Estimated by a model fitted to DFT

ML-predicted r2SCAN+rVV10 gives Ti(0001) on ZrSiO4(100) (zircon structure) (remark: this method failed a lab check: a work of adhesion's change between two substrates) a separation work of 2.11 J/m2.